Estimated by a model fitted to DFT

P63/mcm Ti5Si3(10-10) on Pnma GeS(001)
functional: estimated r²SCAN+rVV10
remark: this method failed a lab check: work of separation
work of interfacial separation: 2.98 J m-2

BaZrO3(110) (Pm-3m) covered by BiOCl(001) (P4/nmm)
functional: estimated r²SCAN+rVV10
work of interfacial separation: 0.41 J m-2

MnPd(110) (P4/mmm) covered by Co(0001) (P6_3/mmc)
functional: estimated r²SCAN+rVV10
work of interfacial separation: 3.78 J m-2

Ba3P2O8(0001) (R-3m) covered by ZnSnF6(01-12) (R-3)
functional: estimated r²SCAN+rVV10
work of interfacial separation: 0.32 J m-2

CdBr2(0001) (P6_3mc) covered by Co(110) (Fm-3m)
functional: estimated r²SCAN+rVV10
remark: this method failed a lab check: work of separation
work of interfacial separation: 0.54 J m-2

AgMg(110) on top of Zr-ended ZrB2(0001) (aluminium diboride type)
functional: estimated r²SCAN+rVV10
remark: this method has passed no lab check, and failed one on pairs that react
work of separation (WoS): 2.75 J m-2

AgScO2(0001) (R-3m) covered by MoSi2(101) (I4/mmm)
functional: estimated r²SCAN+rVV10
remark: this method failed a lab check: work of separation
work of interfacial separation: 2.11 J m-2

CdAs2(100) (I4_122) covered by SrTl(100) (Pm-3m)
functional: estimated r²SCAN+rVV10
remark: this method failed a lab check: work of separation
work of interfacial separation: 1.63 J m-2